- PdRh2Ni (#123): ML-DFT-HSE06 predicted Eg 0.00 eV